Estimates for ideal, clean interfaces

Compound, Theory, Remark, Work of separation [J/m²]
Ta₃Al₂C(100)/Ba₃SiO₅(001), ML-predicted r2SCAN+rVV10, this method failed a lab check: work of separation, 1.91
TiGe₂(010)/MgCu₂(111), ML-predicted r2SCAN+rVV10, -, 2.9
fcc Co(111)/AlSb(110), ML-predicted r2SCAN+rVV10, this method failed a lab check: work of separation, 2.04
Ru₅Si₃(110)/LaCuOS(102), ML-predicted r2SCAN+rVV10, this method failed a lab check: work of separation, 1.98
Cu(001) on Ti₂N(111) (anti-rutile type), ML-predicted r2SCAN+rVV10, "this method has passed no lab check, and failed one on pairs that react", 2.85
HfN(100)/InNbO₄(010), ML-predicted r2SCAN+rVV10, this method failed a lab check: work of separation, 2.58
HfN(100)/hexagonal Co(101̄0), ML-predicted r2SCAN+rVV10, -, 3.3
orthorhombic BaTiO₃(010)/SrIn₂P₂(101̄0), ML-predicted r2SCAN+rVV10, -, 0.63